Estimates, from a fitted model

Columns: ML-estimated volume per atom [Å³]; ML-estimated shear modulus [GPa]
YPSe<sub>4</sub> = 26, 16
Ca2B5H30N5 = 8.8, 10
CoBe<sub>12</sub> = 8.2, 120
TaLa<sub>2</sub>RbO<sub>6</sub> = 16.4, 43
KO8PrTe2 = 14.6, 38
Al<sub>2</sub>YN<sub>2</sub> = 12.9, 100
As<sub>2</sub>Se<sub>3</sub>S<sub>12</sub> = 26, 7.5
Cu<sub>2</sub>AsH<sub>12</sub>C<sub>4</sub>Br<sub>5</sub> = 14.7, 5.3
GaSnTlS<sub>5</sub> = 25, 16
Ge<sub>2</sub>K<sub>3</sub>LuO<sub>7</sub> = 16.2, 31
CaH<sub>2</sub>MnBrO<sub>3</sub> = 13.3, 22
Sn<sub>2</sub>BrF<sub>3</sub> = 21, 9
KNa2Fe6BrO10 = 14.1, 32
CuSnH<sub>8</sub>C<sub>2</sub>SeCl<sub>6</sub> = 16.6, 6.2
Y<sub>7</sub>Si<sub>5</sub>B<sub>3</sub>Pt<sub>2</sub>Rh<sub>6</sub> = 17.0, 58
WDy<sub>2</sub>S<sub>2</sub>O<sub>13</sub> = 13.6, 33
PrAs<sub>2</sub>H<sub>7</sub>O<sub>7</sub> = 11.3, 16
BaCeN2 = 18.6, 44
AgH<sub>2</sub>Ba<sub>3</sub>N<sub>3</sub>O<sub>2</sub> = 16.5, 21
Tl<sub>2</sub>TeSe<sub>3</sub> = 30, 11
WPbNaHO<sub>5</sub> = 14.3, 18
Ba<sub>2</sub>V<sub>2</sub>Se<sub>2</sub>O<sub>11</sub> = 15.5, 22
As4Ba3Nd2S16 = 26, 16
CuC<sub>2</sub>N<sub>2</sub>Cl<sub>2</sub> = 18.2, 6.7